# Neural-network predictions for real and hypothetical materials

ML-r²SCAN+rVV10 with HSE06 band edges run on Pt3Sn(111) in contact with polar orthorhombic hafnia-structured ZrO2(100) finished: electron barrier = 1.85 eV
ML-r²SCAN+rVV10 with HSE06 band edges run on CuPd(110) in contact with BaF2(110) finished: electron barrier = 4.18 eV
ML-r²SCAN+rVV10 with HSE06 band edges run on Sb(0001) in contact with Li2O(111) finished: electron barrier = 5.43 eV
ML-r²SCAN+rVV10 with HSE06 band edges run on Ba(110) in contact with YF3(010) finished: electron barrier = 1.95 eV
ML-r²SCAN+rVV10 with HSE06 band edges run on Pd(111) in contact with Ca-terminated CaZrO3(010) finished: electron barrier = 2.70 eV
ML-r²SCAN+rVV10 with HSE06 band edges run on RuAl(110) in contact with ZnWO4(010) finished: electron barrier = 0.50 eV
ML-r²SCAN+rVV10 with HSE06 band edges run on Cu(001) in contact with Li2SiO3(100) finished: electron barrier = 3.16 eV
ML-r²SCAN+rVV10 with HSE06 band edges run on Ru(0001) in contact with zinc blende-structured SiC(110) finished: electron barrier = 0.75 eV